Machine-learning estimates, not calculations

β-Si3N4, C_N-V_N pair in the +2 charge state by ML-estimated r2SCAN → migration enthalpy 4.04 eV